Neural-network predictions for materials that may not exist:

We ran ML-r²SCAN with HSE06 band edges on a Ta_i center in gallium tantalate [No. 13] (remark: further charges may be stable) and found that its (0/−) acceptor level above the valence band is 4.55 eV.